Estimates for ideal, clean interfaces

compound, method, remark, work of separation [J/m²]
Pa (110) (I4/mmm)/ThGe (100) (Fm3̄m) interface, ML-estimated r2SCAN+rVV10, -, 2.36
TiSi₂ (010) (Fddd)/CdSe (101̄0) (P6₃mc) interface, ML-estimated r2SCAN+rVV10, this method failed a lab check: work of separation, 0.99
PaAs₂ (001) (P4/nmm)/TaMoN (001) (P4/nmm) interface, ML-estimated r2SCAN+rVV10, -, 1.15
ScN (100) (Fm3̄m)/V₂O₅ (001) (P2₁/m) interface, ML-estimated r2SCAN+rVV10, -, 1.09
CoGa (110) (Pm3̄m)/BaZrO₃ (100) (Pm3̄m) interface, ML-estimated r2SCAN+rVV10, this method failed a lab check: work of separation, 1.36
film of Cd (0001) on NiSi (111), ML-estimated r2SCAN+rVV10, "this method has passed no lab check, and failed one on pairs that react", 1.6
AgLaOS (102) (P4/nmm)/CsH (100) (Fm3̄m) interface, ML-estimated r2SCAN+rVV10, -, 0.58
MnIr (110) (P4/mmm)/RbErS₂ (0001) (R3̄m) interface, ML-estimated r2SCAN+rVV10, this method failed a lab check: work of separation, 0.37
Lu (101̄1) (P6₃/mmc)/WTe₂ (001) (Pmn2₁) interface, ML-estimated r2SCAN+rVV10, -, 1.96
La₄Ti₃O₁₂ (0001) (R3̄)/Ar (111) (Fm3̄m) interface, ML-estimated r2SCAN+rVV10, -, 0.17
PaAs₂ (001) (P4/nmm)/LaPt₂ (100) (Fd3̄m) interface, ML-estimated r2SCAN+rVV10, -, 2.2
Sr₂Ru₃O₁₀ (101̄) (C2/m)/BaMoO₃ (100) (Pm3̄m) interface, ML-estimated r2SCAN+rVV10, -, 3.02